Approximate values from a learned model for real and hypothetical materials (not calculations).

Formula, Functional, Remark, WF_eff [eV]
film of CuMo on amorphous Al2O3, ML-r²SCAN, a learned potential made the glass; this method failed a lab check, 4.0
"film of AgMg on amorphous ZrO2, interfacial oxygen 7 nm⁻²", ML-r²SCAN, a learned potential made the glass; this method failed a lab check, 4.0
"film of Co3W on amorphous HfO2, interfacial oxygen 2 nm⁻²", ML-r²SCAN, a learned potential made the glass; this method failed a lab check, 4.4
film of AlSi3 on amorphous HfO2, ML-r²SCAN, a learned potential made the glass; this method failed a lab check, 3.5
"film of HfNi on amorphous HfO2, interfacial oxygen 7 nm⁻²", ML-r²SCAN, a learned potential made the glass; this method failed a lab check, 3.8
crystalline Nb3AlN4 on amorphous HfSiO4, ML-r²SCAN, a learned potential made the glass; this method failed a lab check, 4.4
"film of crystalline Ta3MoC4 on amorphous Al2O3, interfacial oxygen 7 nm⁻²", ML-r²SCAN, a learned potential made the glass; this method failed a lab check, 4.6
film of Os3Lu on amorphous HfO2, ML-r²SCAN, a learned potential made the glass; this method failed a lab check, 3.7
"film of crystalline BeV on amorphous Al2O3, interfacial oxygen 7 nm⁻²", ML-r²SCAN, a learned potential made the glass; this method failed a lab check, 4.1
"film of largely disordered Zr3W on amorphous ZrO2, interfacial oxygen 2 nm⁻²", ML-r²SCAN, a learned potential made the glass; this method failed a lab check, 3.6
crystalline Ta3Pt on amorphous ZrO2 with 4.5 O/nm² between them, ML-r²SCAN, a learned potential made the glass; this method failed a lab check, 3.9
Pd3V on amorphous ZrO2, ML-r²SCAN, a learned potential made the glass; this method failed a lab check, 4.5